According to ML-r2SCAN+rVV10, Fr4Cs3Rb3Br5Cl5 (space group P-1) has a CBM effective mass of 0.41 m_0.
At the ML-r2SCAN+rVV10 level, amorphous Si18.3Zr18.3O44.4N19 (remark: a learned potential made the glass) shows a mass per unit volume of 4.14 g/cm^3.
At the ML-r2SCAN+rVV10 with HSE06 band edges level, a NbIr3(110) [Pm-3m]/HoNiSb(110) [F-43m] stack (remark: this method failed a lab check; 4f levels left out) shows an Ec − EF at the interface of 0.25 eV.
At the ML-r2SCAN level, C5 F4 Ta4 Zr5 (space group I4/mmm, no. 139) shows a shear elastic modulus of 92 GPa.